Learned estimates of DFT results for materials that may not exist (not calculations)

Crystal & Space group & Case & Theory & Remark & Result \\
\hline
LaYO$_3$(110) covered by TaRu(101) & - & - & ML-r2SCAN+rVV10 & this method failed a lab check & interfacial work of separation 2.14 J m⁻² \\
InF(ClO4)2 & P21/m & - & ML-DFT (r2SCAN) & - & E$_{form}$ -0.57 eV/atom \\
Sn1 Zn2 & P6/mmm & - & ML-DFT (r2SCAN) & - & intrinsic resistivity at 300 K 12.1 μΩ cm \\
Li4YAl2Ag2P11 & Ibam & - & ML-DFT (r2SCAN) & - & hole eff. mass 0.58 m0 \\
BaW2TeO9 & P21 & interstitial H & ML-r2SCAN with HSE06 band edges & further charges may be stable & (0/−) charge transition level above the VBM 4.02 eV \\
amorphous Se51Zn28Ge21 oxide & - & - & ML-DFT (r2SCAN) & a learned potential made the glass & static relative permittivity ε$_r$ 8.9 \\
a-Si$_{0.9}$Sr$_{0.1}$O$_{1.9}$/MoS$_2$ monolayer interface & - & - & ML-r2SCAN with hybrid band edges & a learned potential made the glass; this method failed a lab check & CBM of Si$_{0.9}$Sr$_{0.1}$O$_{1.9}$ relative to MoS$_2$ 2.94 eV \\
PaBe4Mo6N12 & P4/nmm & - & ML-DFT (r2SCAN) & - & B$_0$ 293 GPa \\
Li3 N5 W2 & Cmc2$_1$ & single Li ↔ W site swap, charge: 0 & ML-DFT (r2SCAN) & - & site-exchange energy for two neighboring atoms 3.54 eV \\
film of Pt$_3$Si on 3C-SiC(001) & - & - & ML-r2SCAN with HSE06 band edges & this method failed a lab check & E$_c$ − E$_F$ at the interface 0.64 eV \\
Eu1 F14 Hf2 Pu1 & R32 & - & ML-r2SCAN+U & without LO-TO splitting & highest optical phonon frequency at Γ 615 cm⁻¹ \\
Ni11Ir & P4/mmm & - & ML-DFT (r2SCAN) & - & intrinsic resistivity at 300 K 6.3 μΩ cm \\
interface between TiN(001) and Bi$_2$O$_3$(−101) & - & - & ML-r2SCAN+rVV10 with HSE06 band edges & - & E$_c$ − E$_F$ at the interface 0.72 eV \\
Os(0001) on MgAl2O4(001) (spinel structure) & - & - & ML-r2SCAN+rVV10 with HSE06 band edges & - & E$_c$ − E$_F$ at the interface 3.67 eV \\
Cr2 O12 P3 & R-3c & - & ML-r2SCAN+U & without LO-TO splitting & highest optical phonon frequency at Γ 1101 cm⁻¹ \\
LaIn2 & R-3m & - & ML-DFT (r2SCAN) & - & intrinsic resistivity at 300 K 45.6 μΩ cm \\